Surrogate-model predictions

{"formula": "CdS(100) (F-43m)/RuS2(100) (Pa-3) interface", "xc": "surrogate r2SCAN+rVV10", "ideal work of separation [J m-2]": 1.07}
{"formula": "P63/mmc V2GaC(0001) on P4/mmm PdHg(101)", "xc": "surrogate r2SCAN+rVV10", "ideal work of separation [J m-2]": 3.92}